Estimates, from a fitted model

# ML-estimated elastic constant C11 [gigapascals]; ML-estimated Vickers hardness H_V [GPa]; ML-estimated thermal conductivity [W/(m K)]
TbAl4FeGe2, 180 4.88 14
RuO, 350 10.3 37
Si3Ga4, 120 5.2 4.5
ErIr4Sn12, 170 4.17 9
Sr(BrO3)2 (Pa-3), 55 1.91 1.7
Mo3Ge5.58Te1.42, 200 5.2 5.3
GaNO4, 54 1.90 2.8
Rb3MnI2Br3, 25 0.407 0.63
CaNbV (Im-3m, #229), 110 2.32 16
Li0.95Pd0.05 (Im-3m, #229), 16 0.181 59
Al0.7Mg0.3O, 270 10.9 8
Al0.2In0.8, 56 0.54 67
SrZn0.2Nb0.8O3, 240 8.4 1.8
Cs3NaCd3Cu3F16, 80 2.72 1.3
As3.6Mo3S3.4, 220 6.6 7.1
Hf5SiB2, 300 14.1 16
Be1.6Zn0.4SiO4, 300 12.7 9
In11Be2, 61 0.83 50
SrTiSi3O9, 190 9.7 2.7
Ta0.33Fe0.22Al0.4455Ga0.0045, 300 12.0 6.4
Ge2BRu2, 320 9.1 13
PO, 29 3.39 7.7
Ti3Si2O10, 240 10.5 5.2
Cd2AgMg, 80 1.31 130
Al0.7Fe0.3, 240 6.7 6.7
ErP0.25As0.75, 190 5.6 4.6
Mn2.43Fe0.47Ca0.12Al1.98Si2.6Ge0.4O12 (Ia-3d, #230), 300 13.5 4.0
Zn0.98Cu0.02O, 200 4.79 26
Ho2Te2O7, 140 4.67 1.8
YAg0.8Rh0.2, 110 1.83 32
Be0.08Cd0.92O, 180 4.24 5.0
Y2Nb5Mo2, 190 3.46 20